Q: What does ML-HSE06 with spin–orbit coupling give for an In$_{0.5}$Al$_{0.5}$As/InAs heterostructure, coherently strained to (001)-oriented InP (remark: this method failed a lab check)?
A: The valence band offset of the first layer with respect to the second layer is -0.41 eV.

Q: What does ML-HSE06 with spin–orbit coupling give for an InAs/Zn$_{0.125}$Cd$_{0.25}$Mg$_{0.625}$Se heterostructure, coherently strained to (001)-oriented GaAs (remark: this method failed a lab check)?
A: The valence band offset of the first layer with respect to the second layer is 1.57 eV.

Q: What does ML-HSE06 with spin–orbit coupling give for ZnTe/InP on In0.5625Al0.4375As(110) (remark: this method failed a lab check)?
A: The valence band offset of the first layer with respect to the second layer is 0.51 eV.

Task: estimate the ML-HSE06 with spin–orbit coupling result for an In$_{0.6875}$Ga$_{0.3125}$As/In$_{0.3125}$Al$_{0.6875}$As heterostructure, coherently strained to (001)-oriented GaAs (remark: this method failed a lab check).
Answer: valence band offset of the first layer with respect to the second layer 0.47 eV

Task: estimate the ML-HSE06 with spin–orbit coupling result for an In$_{0.9375}$Ga$_{0.0625}$P/Hg$_{0.125}$Cd$_{0.875}$S heterostructure, coherently strained to (001)-oriented InP (remark: this method failed a lab check).
Answer: valence band offset of the first layer with respect to the second layer 0.76 eV

Task: estimate the ML-HSE06 with spin–orbit coupling result for a Hg$_{0.5625}$Zn$_{0.4375}$S$_{0.9375}$Te$_{0.0625}$/Si$_{0.8125}$Ge$_{0.1875}$ heterostructure, coherently strained to (001)-oriented Ge (remark: this method failed a lab check).
Answer: valence band offset of the first layer with respect to the second layer -0.70 eV

Task: estimate the ML-HSE06 with spin–orbit coupling result for a GaP$_{0.75}$Sb$_{0.25}$/GaAs$_{0.0625}$Sb$_{0.9375}$ heterostructure, coherently strained to (001)-oriented GaAs (remark: this method failed a lab check).
Answer: valence band offset of the first layer with respect to the second layer -0.97 eV

Q: What does ML-HSE06 with spin–orbit coupling give for an Al$_{0.5625}$Ga$_{0.4375}$As/Al$_{0.0625}$Ga$_{0.9375}$P$_{0.625}$Sb$_{0.375}$ heterostructure, coherently strained to (001)-oriented AlP$_{0.6875}$Sb$_{0.3125}$ (remark: this method failed a lab check)?
A: The valence band offset of the first layer with respect to the second layer is -0.55 eV.

Q: What does ML-HSE06 with spin–orbit coupling give for an In$_{0.125}$Al$_{0.0625}$Ga$_{0.8125}$As/Zn$_{0.375}$Mg$_{0.625}$S heterostructure, coherently strained to (001)-oriented GaAs (remark: this method failed a lab check)?
A: The valence band offset of the first layer with respect to the second layer is 2.14 eV.

Task: estimate the ML-HSE06 with spin–orbit coupling result for In0.8125Al0.125Ga0.0625As/In0.9375Ga0.0625P on GaAs0.625Sb0.375(001) (remark: this method failed a lab check).
Answer: valence band offset of the first layer with respect to the second layer 0.50 eV

Task: estimate the ML-HSE06 with spin–orbit coupling result for an In$_{0.8125}$Ga$_{0.1875}$As/InAs$_{0.25}$P$_{0.75}$ heterostructure, coherently strained to (001)-oriented InP (remark: this method failed a lab check).
Answer: valence band offset of the first layer with respect to the second layer 0.37 eV

Task: estimate the ML-HSE06 with spin–orbit coupling result for an In$_{0.6875}$Al$_{0.3125}$As$_{0.0625}$Sb$_{0.9375}$/In$_{0.75}$Ga$_{0.25}$As$_{0.5625}$Sb$_{0.4375}$ heterostructure, coherently strained to (001)-oriented InP$_{0.75}$Sb$_{0.25}$ (remark: this method failed a lab check).
Answer: valence band offset of the first layer with respect to the second layer 0.30 eV

Task: estimate the ML-HSE06 with spin–orbit coupling result for a GaAs$_{0.1875}$P$_{0.8125}$/In$_{0.3125}$Al$_{0.25}$Ga$_{0.4375}$As$_{0.75}$Sb$_{0.25}$ heterostructure, coherently strained to (001)-oriented GaAs (remark: this method failed a lab check).
Answer: valence band offset of the first layer with respect to the second layer -0.61 eV

Q: What does ML-HSE06 with spin–orbit coupling give for a Ge/Si$_{0.0625}$Ge$_{0.9375}$ heterostructure, coherently strained to (110)-oriented ZnS$_{0.5}$Se$_{0.5}$ (remark: this method failed a lab check)?
A: The valence band offset of the first layer with respect to the second layer is 0.03 eV.

Task: estimate the ML-HSE06 with spin–orbit coupling result for a GaSb/InAs$_{0.625}$P$_{0.375}$ heterostructure, coherently strained to (001)-oriented GaSb (remark: this method failed a lab check).
Answer: valence band offset of the first layer with respect to the second layer 0.64 eV

Task: estimate the ML-HSE06 with spin–orbit coupling result for an Al$_{0.625}$Ga$_{0.375}$As$_{0.625}$P$_{0.375}$/Al$_{0.375}$Ga$_{0.625}$As$_{0.1875}$P$_{0.8125}$ heterostructure, coherently strained to (001)-oriented In$_{0.1875}$Ga$_{0.8125}$P (remark: this method failed a lab check).
Answer: valence band offset of the first layer with respect to the second layer 0.13 eV